Formula  Space group  Theory  Remark  top zone-centre optical mode [cm⁻¹]
Nd5TeSe4  C2/m  ML-r2SCAN+rVV10  without LO-TO splitting  189
MgZn3Se4  Pm  ML-r2SCAN meta-GGA  without LO-TO splitting  305
Li₈ZnCu₃P₈O₂₈  C2/m, no. 12  ML-r2SCAN meta-GGA  without LO-TO splitting  1228
BaLaAlTiO₆  R3, no. 146  ML-r2SCAN meta-GGA  without LO-TO splitting  769
PuGa18B6O3  P3m1  ML-r2SCAN meta-GGA  without LO-TO splitting  791
BaAl₂P₂  P2₁/c, no. 14  ML-r2SCAN meta-GGA  without LO-TO splitting  432
Li₆MgSe₄  P4̄2m, no. 111  ML-r2SCANh  without LO-TO splitting  416
Y₆UO₁₂  R3̄, no. 148  ML-r2SCAN meta-GGA  without LO-TO splitting  726
ZrV₂Se₃  P6̄m2, no. 187  ML-r2SCAN meta-GGA  without LO-TO splitting  271
SrBiO(BO₃)  C2/m, no. 12  ML-r2SCAN meta-GGA  without LO-TO splitting  1318
NiTcO₃  R3̄, no. 148  ML-r2SCAN+U  without LO-TO splitting  679
Cu₃NiO₄  Pmn2₁, no. 31  ML-r2SCANh  without LO-TO splitting  610
Na₃TaSe₃S  R3m, no. 160  ML-HSEsol  without LO-TO splitting  409
SnPO₃F  P2₁/c, no. 14  ML-r2SCAN+rVV10  without LO-TO splitting  1174
Sn₃Bi₄As₂S₁₃  C2/c, no. 15  ML-r2SCAN meta-GGA  without LO-TO splitting  349
BaNbCl7  P21/m  ML-r2SCAN meta-GGA  without LO-TO splitting  370